Estimated by a model fitted to DFT

Crystal	Symmetry	Case	Functional	Remark	Result
alpha-Al2O3	R-3c	1NN complex of Re occupying one Al site with Ti on the Al sublattice	estimated HSE06	shallow levels aren't counted	transition level above valence band (-1/-2) 6.98 eV
bixbyite In2O3	-	first-neighbour pair formed by a single Ga atom replacing In and the C interstitial	ML-estimated HSE06	shallow levels aren't counted	depth of the +4/+2 level below the CBM 0.81 eV
alpha-quartz SiO2	P3221	Te substituting for O as a nearest neighbour of one Hf atom in place of a host Si atom	ML-HSE06	-	binding energy (positive if they attract) (Hf_Si(0) + Te_O(+2) + h⁺ → Hf_Si–Te_O(+3)) 2.42 eV
monoclinic ZrO2	-	Zn_Zr-Cu_i pair	surrogate HSE06	-	binding energy (positive if they attract) (Zn_Zr(-2) + Cu_i(+1) → Zn_Zr–Cu_i(-1)) 1.15 eV
monoclinic HfO2	-	nearest-neighbour pair of a single Be atom replacing Hf and substitutional Y on the Hf site	ML-estimated HSE06	-	fixed-charge binding energy for Be_Hf(+1) + Y_Hf(-1) → Be_Hf–Y_Hf(0) 1.23 eV
wurtzite AlN	-	V_Al defect in the first coordination shell of the Ag_Al substitutional defect	ML-predicted HSE06	-	fixed-charge binding energy for Ag_Al(-2) + v_Al(-1) → Ag_Al–v_Al(-3) -0.35 eV
LaAlO3	-	diffusing Fe interstitials in charge state 0, rhombohedral	ML-HSE06	-	hopping barrier for long-range diffusion 1.32 eV
4H-SiC	P63mc	Ga on C's site next to interstitial Li	ML-predicted HSE06	-	stabilization energy of the pair in Ga_C(+1) + Li_i(+1) → Ga_C–Li_i(+2) 0.24 eV
sinoite (Si2N2O)	-	O on the N sublattice as a nearest neighbour of Ni at an interstitial site	estimated HSE06	shallow levels aren't counted	transition level above valence band (+2/+1) 0.79 eV
tetragonal SrTiO3	-	substitutional Na on the Sr site with Zn substituting for Sr as its nearest neighbour	ML-estimated HSE06	shallow levels aren't counted	distance of the -1/-3 level below the conduction band 0.02 eV
rutile SnO2	P42/mnm	substitutional C on the O site adjacent to the Nb_Sn substitutional defect	surrogate HSE06	shallow levels aren't counted	transition level above valence band (+7/+5) 0.9 eV
TiO2	-	F_O–V_O complex, q = +3, rutile	ML-r2SCAN	-	long-range migration barrier 1.02 eV
silicon	-	S on Si's site next to interstitial Co	ML-estimated HSE06	-	binding energy (Fermi level at the valence band's top) -0.55 eV
wurtzite GaN	P63mc	substitutional Ge on the Ga site directly beside Ca occupying one Ga site	ML-HSE06	shallow levels aren't counted	transition level above valence band (+1/0) 0.18 eV
diamond	-	F_C-Sn_C complex	ML-estimated HSE06	-	complex binding energy, F_C(0) + Sn_C(0) → F_C–Sn_C(0) 4.18 eV
beta-Ga2O3	C2/m	As in place of one O atom next to In at a Ga site	estimated HSE06	shallow levels aren't counted	transition level above valence band (0/-1) 2.63 eV
rock-salt MgO	-	one Ti atom in place of a host Mg atom adjacent to one C atom in place of a host Mg atom	estimated HSE06	-	Fermi-level-dependent binding energy at mid-gap 0.08 eV
2H-WS2	P63/mmc	substitutional Nb on the W site in the first coordination shell of the Si_W substitutional defect	ML-HSE06	shallow levels aren't counted	ε(-2/-3) referenced to the valence band edge 1.28 eV
beta-Si3N4	P63/m	beryllium at a silicon site paired with carbon replacing a silicon atom	ML-estimated HSE06	-	binding energy for Be_Si(0) + C_Si(0) → Be_Si–C_Si(0) 1.43 eV
hexagonal La2O3	P-3m1	one Zr atom in place of a host La atom as a nearest neighbour of Nb occupying one La site	ML-HSE06	shallow levels aren't counted	location of ε(+1/0) above the valence band edge 4.72 eV